Surrogate-model predictions

LaSeF (0001) on top of BeSe (111)A by ML-estimated r2SCAN+rVV10 => work of separation 1.03 J/m²
Fd-3m YRh2(111) on P63/mmc Be(10-10) by ML-estimated r2SCAN+rVV10 => work of separation 3.34 J/m²
ScAl3 (110) on top of Bi4Se3 (0001) by ML-estimated r2SCAN+rVV10 => work of separation 1.2 J/m²
Mo3Si (110) on top of rhombohedral Al2O3 (01-12) by ML-estimated r2SCAN+rVV10 (remark: this method failed a lab check: work of separation) => work of separation 1.99 J/m²